Machine-learning estimates, not calculations

ML-estimated r²SCAN+rVV10 gives PtTe(0001) on a Si(111) substrate (remark: this method failed a lab check: work of separation) an interfacial work of separation of 1.5 J/m2.

ML-estimated r²SCAN+rVV10 gives Ni3Sn4(100) on a Bi2GeO5(110) substrate (remark: this method failed a lab check: work of separation) an interfacial work of separation of 1.4 J/m2.

ML-estimated r²SCAN+rVV10 predicts that Fe(100) on a HoTl(111) substrate has an interfacial work of separation of 2.8 J/m2.

ML-estimated r²SCAN+rVV10 predicts that ZrIr3(100) on a Ba2ZrS4(001) substrate (remark: this method failed a lab check: work of separation) has an interfacial work of separation of 1.9 J/m2.

ML-estimated r²SCAN+rVV10 predicts that Ba2OTe(001) on a RbTmO2(0001) substrate has an interfacial work of separation of 0.3 J/m2.

ML-estimated r²SCAN+rVV10 predicts that MoP(0001) on an YCu5(11-21) substrate has an interfacial work of separation of 3.8 J/m2.

ML-estimated r²SCAN+rVV10 gives Fm-3m TaC(100) on F-43m YNiBi(100) (remark: this method failed a lab check: work of separation) an interfacial work of separation of 1.8 J/m2.

ML-estimated r²SCAN+rVV10 predicts that wurtzite CuI(10-10) on a Sr3SiO5(101) substrate has an interfacial work of separation of 0.8 J/m2.

ML-estimated r²SCAN+rVV10 predicts that Fm-3m Pb(111) on Pnma PtSi(011) has an interfacial work of separation of 1.5 J/m2.

ML-estimated r²SCAN+rVV10 predicts that Fd-3m PrMg2(111) on Fm-3m TbTe(100) has an interfacial work of separation of 1.3 J/m2.

ML-estimated r²SCAN+rVV10 predicts that PtCoO2(0001) on a NbB2(0001) substrate has an interfacial work of separation of 7.2 J/m2.

ML-estimated r²SCAN+rVV10 gives KErTe2(0001) on a trigonal Pr2O3(0001) substrate an interfacial work of separation of 0.2 J/m2.